Hi all, just a reminder that the ML-estimated melting point of CsCo is 660 K.
Hi all, just a reminder that the ML-estimated mean atomic volume of BaCaGa$_{3}$ is 26 Å^3.